# Predictions of a model fitted to DFT for real and hypothetical materials (not first-principles results)

HgCdTe (56.25% Hg)–CdMgTe (81.25% Cd) heterointerface on a (110) CdTe substrate by ML-HSE06 + SOC (remark: this method failed a lab check) -> valence band step from Cd$_{0.8125}$Mg$_{0.1875}$Te to Hg$_{0.5625}$Cd$_{0.4375}$Te 0.4 eV
Ge(OH)F (space group P$\bar{3}$m1, No. 164) by ML-r²SCAN+U+rVV10 -> bulk modulus 26 GPa
hexagonal GaN (10$\bar{1}$0)/CdCN$_2$ (01$\bar{1}$2) heterostructure by ML-r²SCAN+rVV10 with HSE06 band edges -> valence band step from CdCN$_2$ to GaN -0.1 eV
Cs$_2$NaGdH$_4$F$_2$ (space group Imm2, No. 44) by ML-r²SCAN+rVV10 -> electron effective mass m* 1.5 m₀
Ra$_2$ZnRhO$_6$ (space group Fm$\bar{3}$m, No. 225), at 300 K by ML-DFT-r2SCAN -> lattice thermal conductivity κ$_{pure}$ of isotopically pure material 4 W/m·K
Nb3Ir on AlGaN2(10-10) by ML-r²SCAN with HSE06 band edges (remark: this method failed a lab check) -> E$_c$ − E$_F$ at the interface 1.7 eV
Sc$_4$Zn$_8$Ni$_9$Pd$_3$Pt$_{12}$ (space group Immm, No. 71) by ML-r²SCAN+rVV10 -> estimated band gap E$_g$ 0.0 eV
BaMgF$_4$ (010)/Si$_2$CN$_4$ (100) interface by ML-r²SCAN+rVV10 (remark: this method failed a lab check) -> ideal work of separation (W$_{sep}$) 0.9 J/m^2
In0.0625Al0.25Ga0.6875N/Al0.3125Ga0.6875N on Al0.5Ga0.5N(10−10) by ML-HSE06 + SOC (remark: this method failed a lab check) -> valence band step from Al$_{0.3125}$Ga$_{0.6875}$N to In$_{0.0625}$Al$_{0.25}$Ga$_{0.6875}$N 0.2 eV
BH12C11N5O10 (space group P21/c) by ML-DFT-HSE06 -> estimated band gap E$_g$ 3.8 eV
(10$\bar{1}$1)-oriented CaCd$_2$As$_2$ surface (space group P$\bar{3}$m1, No. 164) by ML-DFT-r2SCAN -> IP 4.1 eV
CaSnO$_3$ (space group P4/mbm, No. 127) by ML-DFT-r2SCAN -> electron effective mass m* 0.3 m₀
(100)-oriented In$_2$ScN$_3$ surface (space group Cmc2$_1$, No. 36) by ML-DFT-r2SCAN -> IP 5.1 eV
(101)-oriented BeSnB$_2$P$_4$ surface (space group P2$_1$, No. 4) by ML-DFT-r2SCAN -> specific surface energy 1.1 J/m^2
RuOs3Al12 (space group Amm2) by ML-DFT-HSE06 -> estimated band gap E$_g$ 0.4 eV
LaRh (010)/Bi$_{12}$GeO$_{20}$ (110) interface by ML-r²SCAN+rVV10 (remark: this method failed a lab check) -> ideal work of separation (W$_{sep}$) 2.1 J/m^2
AgCu2TaTe2S2 (space group P222) by ML-DFT-r2SCAN -> formation energy -0.5 eV per atom
Li3GaNbO4(CO3) (space group P21/m) by ML-DFT-HSE06 -> formation energy -2.1 eV per atom
Ba2ZrO4 (space group I4/mmm), interstitial H, in the growth that favours it most by ML-r²SCAN with HSE06 band edges (remark: further charges may be stable) -> formation energy for E$_F$ in the middle of the band gap 0.6 eV
Na$_3$SrSbO$_5$ (space group P$\bar{1}$, No. 2) by ML-DFT-r2SCAN -> estimated band gap E$_g$ 3.0 eV
a-Ti$_{0.8}$In$_{0.2}$O$_{1.9}$ in contact with 4H-SiC by ML-r²SCAN with hybrid band edges (remark: a learned potential made the glass; this method failed a lab check) -> conduction band discontinuity (Ti$_{0.8}$In$_{0.2}$O$_{1.9}$ minus 4H-SiC) -0.4 eV
Bi$_3$InSn$_2$Se$_8$ (space group C2/m, No. 12), F incorporated on the Se sublattice (F$_{\mathrm{Se}}$), in the growth that favours it most by ML-r²SCAN+rVV10 with HSE06 band edges (remark: further charges may be stable) -> formation energy for E$_F$ in the middle of the band gap 0.4 eV
Tl (0001) on BeO (11$\bar{2}$0) by ML-r²SCAN+rVV10 (remark: this method failed a lab check) -> separation work 0.3 J/m^2
a-Te$_{46}$Ga$_{33}$Sb$_{13}$Ge$_8$ by ML-r²SCAN+rVV10 (remark: a learned potential made the glass) -> mass density (ρ) 5.5 g/cm^3